Estimates for ideal, clean interfaces

fluorite-type nickel disilicide (110)/orthorhombic yttrium fluoride (010) interface | estimated r2SCAN+rVV10 (remark: this method failed a lab check: work of separation) | W_sep 0.29 J m-2
R3m NiS(02-21) on Fm-3m Au(110) | estimated r2SCAN+rVV10 | W_sep 1.43 J m-2
bcc tantalum(100)/cubic potassium oxide (111) interface | estimated r2SCAN+rVV10 (remark: this method failed a lab check: work of separation) | W_sep 0.49 J m-2
cubic gallium phosphide (111)B/chalcopyrite-type CuPN₂(100) interface | estimated r2SCAN+rVV10 | W_sep 1.99 J m-2